# Estimates from a network trained on simulations for possibly hypothetical materials (not simulated directly)

Crystal; Space group; Theory; C_abs/V of a small sphere in water (700–1350 nm) [μm²/μm³]
Ba2PtSn3; Pmm2; ML-r2SCAN meta-GGA; 6.9
ScTiAu4Al2; P4/mmm, No. 123; ML-r2SCAN meta-GGA; 5.6
LaPdGa4; Pmma, No. 51; ML-r2SCAN meta-GGA; 3.6
Zn12Co3Ni10Rh5; P4/mbm; ML-r2SCAN meta-GGA; 4.4
SrAu2ZnSn; Imm2, No. 44; ML-r2SCAN meta-GGA; 5.2
K2ZnIn3Ag13F30; I4/m; ML-r2SCAN meta-GGA; 6.6
CoPd3Sb4; Pm; ML-r2SCAN meta-GGA; 4.5
Y2Rh2Ta; C2/c; ML-r2SCAN meta-GGA; 5.2